Estimated by a model fitted to DFT

When P-6m2 WN(10-12) on P-3m1 ZrTe2(0001) is calculated with ML-estimated r²SCAN+rVV10, the work of separation is 1.35 J/m². When a film of NiAs-type RhTe(10-10) on hexagonal NbAu2(10-11) is calculated with ML-estimated r²SCAN+rVV10, the work of separation is 1.7 J/m². When a film of hexagonal MoC(11-20) on orthorhombic NiSi(111) is calculated with ML-estimated r²SCAN+rVV10, the work of separation is 3.79 J/m². When a film of cubic TiRu(100) on cubic Fe(110) is calculated with ML-estimated r²SCAN+rVV10, the work of separation is 4.48 J/m².